# Neural-network predictions for real and hypothetical materials (not simulated directly)

crystal; method; remark; work of separation [J/m²]
Zn(0001) on SrMoO3(110) (cubic perovskite structure); ML-r2SCAN+rVV10; this method failed a lab check; 0.99
Ni(001) bonded to Sn-terminated Ti2SnC(0001); ML-r2SCAN+rVV10; this method failed a lab check; 3.57
Ru(0001) bonded to ReB2(10−10); ML-r2SCAN+rVV10; this method failed a lab check; 5.32
Pb(001) bonded to NbC(110); ML-r2SCAN+rVV10; this method failed a lab check; 1.93
Au(111) bonded to MgGa2O4(001); ML-r2SCAN+rVV10; this method failed a lab check; 0.73
Zr(0001) bonded to B-terminated MgB2(10−14); ML-r2SCAN+rVV10; this method failed a lab check; 3.70
Rh(111) bonded to Li3PO4(010); ML-r2SCAN+rVV10; this method failed a lab check; 0.77
Os(0001) bonded to YB2(10−11); ML-r2SCAN+rVV10; this method failed a lab check; 3.70
Tl(0001) bonded to BaO(001); ML-r2SCAN+rVV10; this method failed a lab check; 0.53
TiAl(101) on ZnF2(110) (rutile structure); ML-r2SCAN+rVV10; this method failed a lab check; 1.19
K(110) on TaN-ended TaN(0001) (ε-TaN structure); ML-r2SCAN+rVV10; this method failed a lab check; 1.45
AgMg(110) bonded to layered boron nitride-type BN(0001); ML-r2SCAN+rVV10; this method failed a lab check; 0.30
Sn(100) on ZnF2(110) (rutile structure); ML-r2SCAN+rVV10; this method failed a lab check; 0.47
Ti(0001) bonded to CdF2(110); ML-r2SCAN+rVV10; this method failed a lab check; 3.71
Cu3Au(111) on MgF2(101) (rutile structure); ML-r2SCAN+rVV10; this method failed a lab check; 0.49
CuPd(110) bonded to NiSi(210); ML-r2SCAN+rVV10; this method failed a lab check; 3.48
CuZn(110) on ZnF2(110) (rutile structure); ML-r2SCAN+rVV10; this method failed a lab check; 0.64
Cu(001) on MoB(110) (α-MoB structure); ML-r2SCAN+rVV10; this method failed a lab check; 3.42
La(111) bonded to Ni2Si(210); ML-r2SCAN+rVV10; this method failed a lab check; 3.19
Cu3Au(111) bonded to Ti2N(101); ML-r2SCAN+rVV10; this method failed a lab check; 2.83
Al(111) bonded to Y2SiO5(−111); ML-r2SCAN+rVV10; this method failed a lab check; 1.02
CuAu(101) bonded to GaPO4(01−12); ML-r2SCAN+rVV10; this method failed a lab check; 0.72
Rh(111) on B-ended VB2(0001) (aluminium diboride structure); ML-r2SCAN+rVV10; this method failed a lab check; 4.71
TiN(001) on HfGeO4(001) (scheelite structure); ML-r2SCAN+rVV10; this method failed a lab check; 1.15
Cd(0001) on N-ended TaN(0001) (tungsten carbide structure); ML-r2SCAN+rVV10; this method failed a lab check; 1.66
Ni(111) bonded to Ti-terminated Ti5Si3(10−11); ML-r2SCAN+rVV10; this method failed a lab check; 4.28
Bi(0001) on SiO2(101) (α-cristobalite structure); ML-r2SCAN+rVV10; this method failed a lab check; 0.19
Ni(111) on TaC(110) (rock salt structure); ML-r2SCAN+rVV10; this method failed a lab check; 4.64
In(101) on TaC(001) (rock salt structure); ML-r2SCAN+rVV10; this method failed a lab check; 1.26
RuAl(110) bonded to bixbyite-type In2O3(110); ML-r2SCAN+rVV10; this method failed a lab check; 2.05
Ru(0001) bonded to YVO4(100); ML-r2SCAN+rVV10; this method failed a lab check; 1.08
Na(110) bonded to rutile-type TiO2(101); ML-r2SCAN+rVV10; this method failed a lab check; 1.19